Compound & Space group & System & Theory & Result \\
\hline
Ta6O & C2/m & (001) surface & ML-r2SCAN & surface energy γ 2.21 J/m^2 \\
ML SnS/Ca2N & - & - & ML-r2SCAN+rVV10 & unrelaxed work of adhesion 2.32 J/m^2 \\